{"compound": "CoPd₃Mg", "space_group": "C2/m", "method": "ML-DFT-r2SCAN", "formation enthalpy [eV per atom]": -0.30}
{"compound": "Ga₅C₃N", "space_group": "P6₃mc", "system": "point defect C(N)", "method": "ML-DFT-HSE06", "remark": "further charges may be stable", "acceptor level (-/0) above E_v [eV]": 0.05}
{"compound": "Bi2OSe2", "space_group": "P4/nmm", "system": "(110) surface", "method": "ML-r2SCAN+rVV10", "ionization potential [eV]": 5.05}
{"compound": "Ti₁₀Hg₂PbRh₁₆", "space_group": "P3m1", "method": "ML-DFT-PBEsol", "formation enthalpy [eV per atom]": -0.66}
{"compound": "Ga2Fe4Se9", "space_group": "P-3c1", "method": "ML-r2SCAN+U", "estimated energy band gap [eV]": 0.19}
{"compound": "Al₀.₉Zr₀.₁O₁.₅₅ deposited on 4H-SiC", "method": "ML-r2SCAN with hybrid band edges", "remark": "a learned potential made the glass; this method failed a lab check", "ΔE_c (Al₀.₉Zr₀.₁O₁.₅₅ relative to 4H-SiC) [eV]": 1.16}
{"compound": "melt-quenched amorphous Te₈₄Se₇As₅Sb₄", "method": "an ML model of a learned potential", "mass per unit volume [g/cc]": 5.78}
{"compound": "Pd2CuAl", "space_group": "I4/mmm", "system": "neutral Al vacancy, Al-rich", "method": "ML-DFT-r2SCAN", "E_f [eV]": 2.86}
{"compound": "melt-quenched amorphous Ti₀.₇₁Si₀.₂₉O₂", "method": "an ML model of a learned potential", "mass per unit volume [g/cc]": 3.52}
{"compound": "Zr₄Cu₂Ir₂O₇", "space_group": "P6̄m2", "method": "ML-DFT-r2SCAN", "K_0 [GPa]": 196}
{"compound": "GaN", "space_group": "P6₃mc", "system": "point defect Fe(Ga)", "method": "ML-DD-RSH-CAM", "remark": "further charges may be stable", "acceptor level (-/0) above E_v [eV]": 3.11}
{"compound": "RbLiHgSe₂", "space_group": "I4̄m2", "system": "(001) surface", "method": "ML-r2SCAN+rVV10", "E_surf [J m-2]": 0.36}
{"compound": "BaZnOS (010)/monoclinic Ga₂O₃ (100) heterointerface, lattice match 2", "method": "ML-r2SCAN+rVV10 with HSE06 band edges", "valence-band edge of BaZnOS above that of Ga₂O₃ [eV]": 1.35}
{"compound": "interface between Pd₂As and Si (111), with interfacial Au", "method": "ML-r2SCAN with HSE06 band edges", "remark": "this method failed a lab check", "Schottky barrier height for electrons [eV]": 0.64}
{"compound": "melt-quenched amorphous P₀.₃Se₀.₇", "method": "ML-DFT-r2SCAN", "remark": "a learned potential made the glass", "static relative permittivity": 10.0}
{"compound": "C₁₅H₈Cl₄N₂O", "space_group": "P1̄", "method": "ML-r2SCAN+rVV10", "formation enthalpy [eV per atom]": -0.07}
{"compound": "DyHS", "space_group": "P63/mmc", "method": "ML-r2SCAN+rVV10", "K_0 [GPa]": 104}
{"compound": "CaSn3Te4", "space_group": "I4132", "system": "carriers: both", "method": "ML-HSE06 with spin-orbit coupling where it matters, averaged at 300 K, over all directions", "average hole effective mass (HSE06) [mₑ]": 0.137}
{"compound": "amorphous As81Ga13Sn3Zn3 oxide", "method": "ML-r2SCAN+rVV10", "remark": "a learned potential made the glass", "energy of formation [eV per atom]": -1.56}
{"compound": "MnNiPtGa", "space_group": "F-43m", "method": "ML-DFT-r2SCAN", "plasma energy [eV]": 6.72}
{"compound": "Mg₃(NbO₄)₂", "space_group": "P6₃/mcm", "system": "(101̄2) surface, from the bulk band edges", "method": "ML-DFT-HSE06", "ionization potential [eV]": 8.81}
{"compound": "monolayer GaS on PdTe2", "method": "ML-r2SCAN+rVV10", "work of adhesion W_adh for rigid separation [J m-2]": 0.22}
{"compound": "Hf₁₀Ga₉Sn₆Mo₁₈N₁₄", "space_group": "Pbcm", "method": "ML-DFT-r2SCAN", "α_V/3 at 300 K [ppm/K]": 7.3}
{"compound": "Hf₆Sn₂C₅", "space_group": "P3̄m1", "system": "(0001) surface", "method": "ML-DFT-r2SCAN", "work function φ [eV]": 5.10}